Values estimated by a neural network for known or invented materials:

glassy barium silicon oxide (Si/(Ba+Si) = 0.34); ML-r²SCAN+rVV10 (remark: a learned potential made the glass); mean coordination of the cations: 5.9